Machine-learning estimates, not calculations

{"compound": "P63/mmc Sm(0001) on P-3m1 ZrTe2(0001)", "method": "ML-r2SCAN+rVV10", "work of separation (WoS) [J m⁻²]": 1.66}
{"compound": "P6_3/mmc V2GaC (0001) grown on Pnma Cs2S (100)", "method": "ML-r2SCAN+rVV10", "remark": "this method failed a lab check: work of separation", "work of separation (WoS) [J m⁻²]": 0.55}
{"compound": "P63/mmc Os(0001) on P63/mmc Er(10-10)", "method": "ML-r2SCAN+rVV10", "work of separation (WoS) [J m⁻²]": 4.27}
{"compound": "P-6m2 ZrTe (11-20) grown on I-42m Ag2BaGeS4 (100)", "method": "ML-r2SCAN+rVV10", "remark": "this method failed a lab check: work of separation", "work of separation (WoS) [J m⁻²]": 0.91}
{"compound": "P4_12_12 Ti5Si4 (101) grown on Pm-3m FeNi3 (100)", "method": "ML-r2SCAN+rVV10", "work of separation (WoS) [J m⁻²]": 4.46}
{"compound": "P63/mmc MnTe(0001) on R-3m Sr2NBr(0001)", "method": "ML-r2SCAN+rVV10", "work of separation (WoS) [J m⁻²]": 0.96}
{"compound": "P6_3mc ZnS (0001)A grown on Fm-3m CaF2 (111)", "method": "ML-r2SCAN+rVV10", "work of separation (WoS) [J m⁻²]": 0.32}
{"compound": "I4/mmm Pt2Si (100) grown on Pnnm FeAs2 (010)", "method": "ML-r2SCAN+rVV10", "remark": "this method failed a lab check: work of separation", "work of separation (WoS) [J m⁻²]": 1.79}
{"compound": "Pm-3m Ba3SnO (100) grown on Fm-3m Ca (110)", "method": "ML-r2SCAN+rVV10", "work of separation (WoS) [J m⁻²]": 1.19}
{"compound": "Pm-3m LaPb3 (100) grown on Fd-3m Si (100)", "method": "ML-r2SCAN+rVV10", "remark": "this method failed a lab check: work of separation", "work of separation (WoS) [J m⁻²]": 1.66}
{"compound": "Fm-3m NbC(100) on I4/mcm RbN3(101)", "method": "ML-r2SCAN+rVV10", "remark": "this method failed a lab check: work of separation", "work of separation (WoS) [J m⁻²]": 0.58}
{"compound": "Pnma Ni2Si(001) on P4/nmm InBi(001)", "method": "ML-r2SCAN+rVV10", "work of separation (WoS) [J m⁻²]": 1.35}